formula & method & remark & formation energy per atom [eV per atom] \\
\hline
non-crystalline Al$_{0.66}$La$_{0.28}$Nb$_{0.06}$O$_{1.56}$ & ML-r2SCAN+rVV10 & a learned potential made the glass & -3.38 \\
non-crystalline Sc$_{0.59}$Ca$_{0.21}$P$_{0.2}$O$_{1.595}$ & ML-r2SCAN+rVV10 & a learned potential made the glass & -3.45 \\